ML estimates for materials that may not exist (not calculations):

With ML-r2SCAN+D3, we obtain for amorphous Se-Ge-Sb (22 at.% Ge and 16 at.% Sb, balance Se) (remark: a learned potential made the glass) a formation energy E_f of -0.2 eV per atom.

With ML-r2SCAN+D3, we obtain for amorphous Se-Si-Ge (40 at.% Si and 5 at.% Ge, balance Se) (remark: a learned potential made the glass) a formation energy E_f of -0.3 eV per atom.

Calculations on amorphous Te-Sb-Se-Ga (15 at.% Sb, 15 at.% Se and 6 at.% Ga, balance Te) with ML-r2SCAN+D3 (remark: a learned potential made the glass) yield a formation energy E_f of 0.0 eV per atom.

Calculations on amorphous aluminum magnesium lanthanum silicon oxide (Mg/(Al+Mg+La+Si) = 0.33, La/(Al+Mg+La+Si) = 0.21, Si/(Al+Mg+La+Si) = 0.06) with ML-r²SCAN (remark: a learned potential made the glass) yield a formation energy E_f of -3.2 eV per atom.

Calculations on amorphous SiAlON (33.4 at.% Si, 1.8 at.% Al, 55.8 at.% O and 9.1 at.% N) with ML-r²SCAN (remark: a learned potential made the glass) yield a formation energy E_f of -2.6 eV per atom.

With ML-r²SCAN, we obtain for amorphous As57Al43 oxynitride with 6% N (remark: a learned potential made the glass) a formation energy E_f of -2.3 eV per atom.

With ML-r²SCAN, we obtain for amorphous SiLaON (29 at.% Si, 6.8 at.% La, 56.5 at.% O and 7.7 at.% N) (remark: a learned potential made the glass) a formation energy E_f of -2.8 eV per atom.

Calculations on amorphous aluminum silicon tantalum oxide (Si/(Al+Si+Ta) = 0.35, Ta/(Al+Si+Ta) = 0.24) with ML-r²SCAN (remark: a learned potential made the glass) yield a formation energy E_f of -3.0 eV per atom.